At the ML-r2SCAN level, CoWAs metallic glass (atomic ratio Co:W:As = 59:22:19) (remark: a learned potential made the glass) shows a formation energy relative to the pure elements of 0.12 eV atom⁻¹. According to ML-r2SCAN+rVV10, a-Nb–Ca–O–N (34.7 at.% Nb, 1.8 at.% Ca, 13.3 at.% O and 50.2 at.% N) (remark: a learned potential made the glass) has a formation energy relative to the pure elements of -1.56 eV atom⁻¹.